{"formula": "Ba2HfTiN4", "sg": "P4mm", "xc": "ML-r2SCAN", "mean electron effective mass [m_e]": 0.4}
{"formula": "amorphous Si37Ba34Pb18S11 oxide", "xc": "ML-r2SCAN with HSE06's shift", "remark": "a learned potential made the glass; this method failed a lab check", "predicted Tauc gap [eV]": 4.2}
{"formula": "AgNbO3/SrZrO3 on LaInO3(001)", "xc": "an ML model of a dielectric-dependent hybrid + spin-orbit coupling", "remark": "this method failed a lab check", "electron barrier from the first layer into the second [eV]": 2.5}
{"formula": "(112)-oriented Ta2CrCo4H3 surface", "sg": "#123", "xc": "ML-r2SCAN", "work function [eV]": 4.4}
{"formula": "RbMnHTa3O10", "sg": "#15", "xc": "ML-HSE06", "electronic permittivity": 4.2}
{"formula": "(0001)-oriented BaMgAu4Ga2 surface", "sg": "#166", "xc": "ML-r2SCAN", "surface energy [J/m2]": 0.8}
{"formula": "(11-20)-oriented YSc3Ni8 surface", "sg": "#156", "xc": "ML-r2SCAN", "surface energy [J/m2]": 1.9}
{"formula": "glassy TaZrTiGeOx (Ta:Zr:Ti:Ge = 46:41:11:2)", "xc": "ML-r2SCAN with HSE06's shift", "remark": "a learned potential made the glass; this method failed a lab check", "predicted Tauc gap [eV]": 4.6}
{"formula": "(001)-oriented strontium gallate surface", "sg": "#11", "xc": "an ML model of the study of adsorption in HSE06+D4 (starting from r2SCAN's structures)", "adsorption energy of OH by HSE06+D4 [eV]": 1.4}
{"formula": "amorphous Cu73La27 oxide", "xc": "ML-r2SCAN+rVV10", "remark": "a learned potential made the glass", "density [g/cm³]": 6.0}
{"formula": "La2GdPu3Mn6As6O6", "sg": "#99", "xc": "ML-r2SCAN", "bulk modulus [GPa]": 79}
{"formula": "Rb2CeMnO4", "sg": "#10", "xc": "ML-r2SCAN+U", "bulk modulus [GPa]": 79}
{"formula": "HfTi5C5", "sg": "#12", "xc": "ML-r2SCAN", "formation energy [eV/atom]": -0.9}
{"formula": "PbSnO3–SrHf0.25Ti0.75O3 heterointerface grown on Ba0.5Pb0.5TiO3(001)", "xc": "an ML model of a dielectric-dependent hybrid + spin-orbit coupling", "remark": "this method failed a lab check", "electron barrier from the first layer into the second [eV]": 0.0}
{"formula": "Cs3RbLi8Bi4", "sg": "Cmc21", "xc": "ML-r2SCAN+rVV10", "mean electron effective mass [m_e]": 0.19}
{"formula": "monoclinic NbTe2(20-1) on tetragonal BaMoO4(001)", "xc": "ML-r2SCAN+rVV10 with HSE06 band edges", "remark": "this method failed a lab check", "electron barrier [eV]": 2.6}
{"formula": "(100)-oriented Mo2Mn4Fe8Ge4Bi5 surface", "sg": "#65", "xc": "ML-r2SCAN", "surface energy [J/m2]": 0.7}
{"formula": "glassy Ge–As–Se (23 at.% Ge, 11 at.% As and 66 at.% Se)", "xc": "ML-r2SCAN", "remark": "a learned potential made the glass", "static dielectric constant": 8}
{"formula": "Tb2CuGe4O12", "sg": "#2", "xc": "ML-r2SCAN and HSE06", "static dielectric constant": 8}
{"formula": "AlGaAs2(001) with a Li overlayer", "xc": "ML-r2SCAN", "interface energy [J/m²]": -2.4}
{"formula": "Cu6GeWSe8", "sg": "#186", "xc": "ML-r2SCAN", "predicted band gap [eV]": 0.6}
{"formula": "Ba4SrHf10W3O34", "sg": "#5", "xc": "ML-r2SCAN0", "formation energy [eV/atom]": -3.4}
{"formula": "K2LaPuSe4", "sg": "#10", "xc": "ML-r2SCAN+rVV10", "hole mass [m_e]": 1.7}
{"formula": "Ta5Cr", "sg": "#12", "xc": "ML-r2SCAN", "predicted band gap [eV]": 0.0}